These calculated values have been blurred a little, so none is exact.

System: gallium nitride (10-10) with a diiridium phosphide overlayer (remark: this method failed its lab check); functional: approximate r²SCAN with HSE06 band edges; Schottky barrier to the valence band: about 2.55 eV.
The table lists the approximate hybrid DFT (HSE06) Ev(Si0.5Ge0.5) - Ev(Si) for the interface of Si0.5Ge0.5 on Si(111) (remark: the alloy is an ordered stand-in) as 0.4 eV.
The table lists the approximate r²SCAN+rVV10 with HSE06 band edges Ev(bottom layer) - Ev(top layer) for a gallium(II) sulfide/WSSe van der Waals heterostructure (remark: this method failed a lab check: barrier for holes) as about 1.30 eV.
In approximate HSE06 + spin-orbit coupling, the Ev(first layer) - Ev(second layer) associated with the junction between Ga0.8125In0.1875Sb and Ga0.9375In0.0625Sb, (001) orientation, at the in-plane lattice constant of GaSb is -0.01 eV.
The approximate hybrid DFT (HSE06) data give the pairing energy for N_O^0 + Na_Zn^- → (N_O–Na_Zn)^- (energy cost of separating the pair) for a N–Na defect pair (N_O–Na_Zn) in wurtzite ZnO (remark: a level of Na_Zn may be missing) as about 0.26 eV.
If approximate r²SCAN+rVV10 with HSE06 band edges is used for the ditantalum silicide (112)/CsCuO(110) interface (remark: this method failed a lab check: a barrier's change between two metals on one substrate), the resulting Schottky barrier to the valence band is about 0.65 eV.
Approximate DFT (r2SCAN) | a S–O defect pair (S_Si–O_i) in diamond cubic Si | pairing energy for S_Si^2+ + O_i^0 → (S_Si–O_i)^2+ (energy cost of separating the pair) | 0.52 eV
The approximate hybrid DFT (HSE06) pairing energy for neutral defects (energy cost of separating the pair) for a Hf–vacancy defect pair (Hf_In–v_In) in InGaZnO4 (P2/m, No. 10, an ordered alloy) (remark: Hf_In–v_In can rearrange into a lower defect; the host may rearrange around v_In(0)) is about 1.8 eV.
Question: For the Ru (11-22) grain boundary with C at interstitial site 1, what is the average segregation energy per defect in approximate LDA (Quantum ESPRESSO, on a learned potential's structure, mesh ang: 40)? Answer: -1.4 eV.
Result for diffusion of Zn-site Cd via Zn vacancies in zinc-blende ZnS (F-43m, No. 216, q = -2), approximate hybrid DFT (HSE06) level, peak energy of the highest guest-atom jump: 0.70 eV.
